ML estimates for known or invented materials.

ML-r2SCAN+rVV10 run on Rb2Ag3AsS4 [P21/c], (100) surface finished: surface energy = 0.35 J/m²
ML-PBEsol run on Ta5C3N3 [P-3] finished: energy of formation = -0.89 eV per atom
ML-r2SCAN+rVV10 run on Fd-3m Bi2Sn2O7(110) on Fm-3m Li2S(110), fit 4 (remark: this method failed a lab check) finished: work of separation = 0.73 J/m²
ML-r2SCAN run on Ca7Ti2PdO13 [Pmn21], at 300 K finished: isotopically pure lattice thermal conductivity = 3.07 W/(m K)
ML-r2SCAN run on SnHfO4 (tin hafnium oxide) [P2/c], neutral O vacancy defect, O-rich limit finished: defect formation energy = 4.72 eV
ML-r2SCAN+rVV10 with HSE06 band edges run on P-3m1 Ge2Sb2Te5(0001) on Fd-3m Ge(100) finished: valence offset (film less substrate) = -0.21 eV
ML-HSE06 with spin–orbit coupling run on junction between In0.3125Ga0.6875As0.75Sb0.25 and In0.5Al0.5As on In0.75Al0.25As(001) (remark: this method failed a lab check) finished: electron barrier from the first layer into the second = 0.41 eV
ML-r2SCAN+rVV10 with HSE06 band edges run on Nb(100)–ML SnSe interface (remark: this method failed a lab check) finished: electron barrier = 0.67 eV
ML-r2SCAN run on CaMgAs2P2 [I4/m] finished: mean electron mass = 0.42 electron masses
ML-r2SCAN run on CaWO4 (calcium tungstate) [C2/c] finished: hole mass = 2.65 m_e
ML-r2SCAN run on Sr4Ta2S9 [P63/m] finished: static permittivity = 14.3
ML-r2SCAN+rVV10 with HSE06 band edges run on IrSi(010) [Pnma]/SrPo(100) [Fm-3m] contact (remark: this method failed a lab check) finished: electron barrier = 0.85 eV
ML-r2SCAN run on Ni5Pt4 [I4/mmm], (112) surface finished: adsorption energy of H2O by r2SCAN = -0.60 eV
ML-r2SCAN run on Ni3Ru/a-HfO2 gate stack (remark: a learned potential made the glass) finished: unrelaxed work of separation = 1.99 J/m²
ML-r2SCAN run on amorphous titanium zirconium oxide (Ti0.58Zr0.42O2) (remark: a learned potential made the glass) finished: static dielectric constant = 27.6
ML-HSE06 run on CsLaCd8TeSe8S [Cmc21] finished: estimated band gap = 1.84 eV
ML-r2SCAN run on Na2Zn6O7 [P42/mnm], (100) surface finished: surface energy = 0.91 J/m²
ML-r2SCAN run on La3Ag4Si4 (lanthanum silver silicide) [C2/m] finished: shear modulus = 47.3 GPa
ML-r2SCAN run on Nb3Fe/a-ZrO2 gate stack, with 7 interfacial O atoms per nm² (remark: a learned potential made the glass; this method failed a lab check) finished: effective work function = 4.07 eV
ML-r2SCAN+rVV10 run on Au(111) in contact with BP(110) (zinc blende structure) (remark: this method failed a lab check) finished: work of separation = 1.80 J/m²
ML-r2SCAN with HSE06 band edges run on CuAlO2 [P63/mmc], interstitial H, in the growth that favours it most (remark: further charges may be stable) finished: formation energy with Fermi level in mid gap = 1.83 eV
ML-r2SCAN run on Hf-Rh-Y compound HfRhY2 [Pnma], (201) surface plane finished: work function = 3.30 eV
ML-r2SCAN run on KNbSiO5 [P21/c] (remark: without LO-TO splitting) finished: top optical phonon = 1086 cm⁻¹
ML-r2SCAN run on Ti-Rh-Pd compound TiRhPd [P63/mmc], (10-10) surface plane finished: work function = 4.41 eV